Values estimated by a neural network for possibly hypothetical materials (not calculations).

With ML-hybrid DFT (HSE06), we obtain for the (001) facet of C14H10N2O in P-1 (from the bulk band edges) an ionization energy of 5.80 eV.
Calculations on the (001) facet of Na2Ge3P3 in C2/m (from the bulk band edges) with ML-DFT (r2SCAN) yield an ionization energy of 3.45 eV.
With ML-DFT (r2SCAN), we obtain for the (110) facet of Ba3Sr3S2O12 in Pmn2_1 (from the bulk band edges) an ionization energy of 4.13 eV.
With ML-hybrid DFT (HSE06), we obtain for the (001) facet of Mg3Al2As4 in Pnma (from the bulk band edges) an ionization energy of 4.77 eV.
With ML-hybrid DFT (HSE06), we obtain for the (11-1) facet of Bi3GaS6 in P2_1/m (from the bulk band edges) an ionization energy of 6.03 eV.
With ML-DFT (r2SCAN), we obtain for the (100) facet of GaAl3Sb4 in P-43m (from the bulk band edges) an ionization energy of 4.87 eV.
With ML-DFT (r2SCAN), we obtain for the (101) facet of NaInF3 in I4_1/acd (from the bulk band edges) an ionization energy of 5.97 eV.
With ML-hybrid DFT (HSE06), we obtain for the (01-12) facet of CdPdF6 in R-3 (from the bulk band edges) an ionization energy of 10.66 eV.
With ML-DFT (r2SCAN), we obtain for the (10-1) facet of Cd2PdPuO6 in C2/m (from the bulk band edges) an ionization energy of 5.66 eV.
With ML-DFT (r2SCAN), we obtain for the (100) surface of Nd2SiO4(CN2) in P-1 (from the bulk band edges) (remark: 4f levels left out) an ionization energy of 5.53 eV.
With ML-hybrid DFT (HSE06), we obtain for the (001) facet of CoAl4B2O10 in P2_1/c (from the bulk band edges) an ionization energy of 8.42 eV.
Calculations on the (001) facet of Na2UW2O10 in C2/m (from the bulk band edges) with ML-hybrid DFT (HSE06) yield an ionization energy of 8.26 eV.
Calculations on the (130) facet of Ba2Ti2SiBi2Br2O10 in Cmcm (from the bulk band edges) with ML-hybrid DFT (HSE06) yield an ionization energy of 6.71 eV.
With ML-hybrid DFT (HSE06), we obtain for the (151) facet of K3LaO3 in C2/m (from the bulk band edges) an ionization energy of 3.21 eV.
With ML-r²SCAN+rVV10, we obtain for the (010) facet of KAuCl3 in P2_1/c (from the bulk band edges) an ionization energy of 6.19 eV.
Calculations on the (001) facet of Cd3(AsSe4)2 in P2_1/c (from the bulk band edges) with ML-DFT (r2SCAN) yield an ionization energy of 5.76 eV.